Surrogate-model predictions

[estimated r2SCAN+rVV10] Hf(0001) on lithiophosphate-type Li₃PO₄(110) (remark: this method failed a lab check: a work of adhesion's change between two substrates): ideal work of separation (W_sep) = 0.85 J/m²
[estimated r2SCAN+rVV10] Zr(101̄1) on a PtGe₂(010) substrate: separation work = 3.24 J/m²
[estimated r2SCAN+rVV10] As₂Te₃(001) on a Sr₂GeSe₄(010) substrate: separation work = 0.41 J/m²
[estimated r2SCAN+rVV10] I4/mmm Bi2O2Se(101) on R-3m Bi2Te2S(0001): separation work = 0.33 J/m²
[estimated r2SCAN+rVV10] B(101̄1) on an AlSb(111)A substrate: separation work = 1.86 J/m²
[estimated r2SCAN+rVV10] Hf₅Ge₃(101̄0) on a BeSiN₂(010) substrate (remark: this method failed a lab check: work of separation): separation work = 2.84 J/m²
[estimated r2SCAN+rVV10] Ti₂GaC(0001) on a NbAs(101) substrate: separation work = 3.82 J/m²
[estimated r2SCAN+rVV10] Zr₂Ni(101) on a SnF₃(110) substrate (remark: this method failed a lab check: work of separation): separation work = 2.88 J/m²
[estimated r2SCAN+rVV10] Fm-3m KI(100) on Fm-3m Li2S(111): separation work = 0.22 J/m²
[estimated r2SCAN+rVV10] SrSn₂As₂(0001) on a Hf(101̄1) substrate: separation work = 1.82 J/m²
[estimated r2SCAN+rVV10] P213 ZrOS(100) on Pnma LaLuO3(100): separation work = 1.93 J/m²
[estimated r2SCAN+rVV10] LaSn₃(100) on a TiIr₃(100) substrate: separation work = 3.68 J/m²